Estimates from a network trained on simulations for materials that may not exist (not calculations).

With ML-HSE06 hybrid DFT, we obtain for La4Ni3Sn7Au3 in P-1 an estimated bandgap energy of 0.0 eV.
Calculations on a (11-20)-oriented Cl3CsMn surface in P63/mmc with ML-r2SCAN meta-GGA yield an ionization potential of 6.0 eV.
Calculations on AsIn2RhS6 in P21/m with ML-r²SCAN+rVV10 yield an electron effective mass m* of 0.6 m_0.
Calculations on Rh on O's site in Sn(SeO3)2 in P21/c with ML-r²SCAN with HSE06 band edges (remark: further charges may be stable) yield a (0/-) thermodynamic transition level above the valence band edge of 3.3 eV.
Calculations on MnO6SnV in P-31c with ML-r²SCAN+U yield an estimated bandgap energy of 0.2 eV.
With ML-HSE06 with spin–orbit coupling, we obtain for the HgxCd1−xS (x = 0.5)/GaAs1−xPx (x = 0.4375) interface on GaAs(110) (remark: this method failed a lab check) a valence-band edge of Hg0.5Cd0.5S above that of GaAs0.5625P0.4375 of -0.6 eV.
Calculations on a-W69Ti31 with ML-r2SCAN meta-GGA (remark: a learned potential made the glass) yield a material density of 14.4 g/cm3.
With ML-r2SCAN meta-GGA, we obtain for the a-HfO2–Cd3Pb interface (remark: a learned potential made the glass; this method failed a lab check) a WF_eff of 3.9 eV.
Calculations on Mg2Ga2Se3S2 in P-3m1 with ML-r2SCAN meta-GGA yield a modulus of elasticity in shear of 19 GPa.
Calculations on the (110) surface of Gd4NiHf2O12 in P-1 (from the bulk band edges) with ML-r2SCAN meta-GGA yield an ionization potential of 5.7 eV.
With ML-r2SCAN meta-GGA, we obtain for an amorphous SiO2/HfO2 stack with an oxide layer whose cations are 75% ytterbium and 25% bismuth (remark: a learned potential made the glass; this method failed a lab check; the HfO2 is largely crystalline) a shift in threshold voltage of -0.43 V.
With ML-HSE06 hybrid DFT, we obtain for a (110)-oriented BeCd2SeTe2 surface in Cmc21 (from the bulk band edges) an ionization potential of 5.8 eV.
With ML-r2SCAN meta-GGA, we obtain for BeCaLiO5P in P21/c a bulk elastic modulus of 100 GPa.
Calculations on a Ni_Ga center in Ga2S3 in P61 with ML-r²SCAN with HSE06 band edges (remark: further charges may be stable) yield a (+/0) thermodynamic transition level above the valence band edge of 0.2 eV.
Calculations on As3Ca2Ge2P in C2 with ML-r²SCANh (remark: without LO-TO splitting) yield a highest-frequency Γ mode without LO–TO splitting of 362 cm⁻¹.
Calculations on an In_i center in As3GaIn2 in Imm2 with ML-HSE06 hybrid DFT (remark: further charges may be stable) yield a (+/0) thermodynamic transition level above the valence band edge of 0.6 eV.